These calculated values have been blurred a little, so none is exact

compound, space group, case, method, remark, binding energy (positive if they attract) (Fermi level at the conduction band's bottom) [eV]
hafnium oxide HfO2, Pca21, C–C complex (CO–CO), approximate HSE06, a level of C_O–C_O may be missing, -0.96